Co<sub>2</sub>Si<sub>2</sub>Ti (I4/mmm, tetragonal) by ML-r²SCAN => elastic constant (C66) 138 GPa